Values estimated by a neural network for known or invented materials (not first-principles results).

* potassium lead bromide K6PbBr8 (space group C2): ML-r2SCAN+rVV10 mean electron effective mass 1.6 electron masses
* calcium lead barium chloride Ca2PbBaCl8 (space group P2/m): ML-r2SCAN+rVV10 mean electron effective mass 1.4 electron masses
* Sr3(SeO3)2I2 (space group C2): ML-r2SCAN meta-GGA hole mass 2.7 m_e
* guyanaite (CrO(OH)) (space group Pmn21), (010) surface: ML-r2SCAN+U surface energy 1.2 J/m²
* Cu-Mn compound Cu3Mn (space group P63/mmc): ML-r2SCAN, quasi-harmonic to first order mean linear thermal expansion at 300 K by r2SCAN 16 10⁻⁶/K
* Si2ON2 (space group Cmc21), fluorine substituting for oxygen: ML-r2SCAN with HSE06 band edges (remark: further charges may be stable) transition level above valence band (+1/0) 3.8 eV
* niobium phosphide NbP2 (space group C2/m): ML-PBEsol + spin-orbit coupling resistivity at 300 K 48 μΩ cm
* In0.75Al0.25P/In0.25Al0.6875Ga0.0625As on InP(001): ML-HSE06 + spin-orbit coupling (remark: this method failed a lab check) hole barrier from the first layer into the second -0.2 eV